These notes report only estimates from a machine-learned model of what the named methods would give, not calculations or measurements. Some random noise has been added.

The entry for hydrogen replacing germanium complexed with platinum in an interstitial position (H_Ge–Ptᵢ) in zinc-blende SiGe (F-43m, alloy in an ordered configuration) records the ML-HSE06 binding energy of the complex (neutral defects, energy released on pairing) as about 4.1 eV.
The ML-HSE06 functional places the binding energy (positive if bound) for neutral pair from neutral constituents for a Na–S defect pair (Na$_\text{i}$–S$_\text{Si}$) in zincblende Si$_{0.5}$Ge$_{0.5}$ (F$\bar{4}$3m, modeled as an ordered alloy) at 0.6 eV.
Evaluating the complex binding energy (neutral defects, isolated defects minus complex) for Fe on Si's site next to interstitial Ag in diamond cubic Si (Fd-3m) with ML-HSE06 gives 2.7 eV.
Evaluating the cluster binding energy (isolated neutral vacancy and dopants minus the neutral cluster) for a vacancy decorated with two Ge and two Zn on adjacent substitutional sites in diamond cubic silicon (Fd-3m, no. 227) with ML-HSE06 gives about 4.75 eV.
The ML-HSE06 data give the sequential binding energy (energy with which the preformed neutral cluster holds one further neutral interstitial) for Si containing a single sulfur interstitial attached to a vacancy decorated with four As on adjacent substitutional sites as 0.8 eV.
Using ML-HSE06, we find that the capture energy (drop in energy on adding one neutral interstitial to the neutral cluster) for the boron interstitial held at a vacant site bordered by one B in substitutional positions in diamond cubic Si (Fd-3m) is 7.0 eV.
Note on Au on Si's site next to interstitial Zr in diamond cubic Si (Fd-3m): binding energy (positive if they attract) (between neutral defects) with ML-HSE06 is 1.7 eV.
Evaluating the association energy (neutral defects, positive = bound) for a complex of the Ru interstitial and a Fe-on-Si substitution in zinc blende SiGe (ordered alloy phase) with ML-HSE06 gives about 1.5 eV.
If ML-HSE06 is used for a single platinum interstitial bound to a cluster of three Zn substituted next to a vacancy in Ge, the resulting interstitial trapping energy (energy before capture minus energy after, neutral charge states throughout) is 2.3 eV.
For a Mg substitutional next to a Zr substitutional (Mg_{Si}–Zr_{Si}) in silicon-I, the binding energy for neutral defects (energy released on pairing) expected from ML-HSE06 is 2.03 eV.
Turning to diamond-cubic germanium containing interstitial iron attached to the SeV complex, the ML-HSE06 trapping energy (energy released when the neutral cluster binds one more neutral interstitial) amounts to 3.1 eV.
We consider Ge containing a single platinum interstitial attached to the Se4V complex, for which the ML-HSE06 trap binding energy (last interstitial only, all species neutral, positive if trapped) is 1.4 eV.
For P on Ge's site next to interstitial W in zinc-blende SiGe (F-43m, an ordered alloy), we find the ML-HSE06 complex binding energy (neutral defects, positive = bound) to be 0.6 eV.
Method: ML-HSE06; property: E_bind (neutral defects, positive means attraction); structure: the Sc_Si–Zn_Si center in diamond cubic Si; value: 1.4 eV.
Using ML-HSE06, we find that the total vacancy-dopant binding energy for a complex of one vacancy and one Se and one In on adjoining lattice sites in Si (remark: all defects neutral) is 4.5 eV.
Our ML-HSE06 estimate of the association energy (isolated defects minus complex) for neutral pair from neutral constituents for a vacancy–Ni defect pair (V_{Ge}–Ni_{Si}) in zinc-blende SiGe (chemically ordered alloy) is about 1.5 eV.
